# Learned estimates of DFT results (not simulated directly)

compound; space group; method; Abbe number
Al2MgO2Te2; R-3m, #166; ML-r2SCAN+rVV10 shifted to the HSE06 gap; 13.1
TeH20C18SeN4; P-1, #2; ML-r2SCAN+rVV10 shifted to the HSE06 gap; 12.3
RbKN2O6; C2/c, #15; ML-r2SCAN shifted to the HSE06 gap; 46.3
Ba2CrTaO6; Fm-3m; ML-r2SCAN+U shifted to the HSE06 gap; 31.4
AgMnBaF9; P-31m, #162; ML-r2SCAN shifted to the HSE06 gap; 11.2
CsHBrCl; Ima2, #46; ML-r2SCAN+rVV10 shifted to the HSE06 gap; 39.9
Ca2ScCl7; P21/c; ML-r2SCAN+rVV10 shifted to the HSE06 gap; 35.9
niobium pentoxide (Nb2O5); Pmmn, #59; ML-r2SCAN shifted to the HSE06 gap; 23.2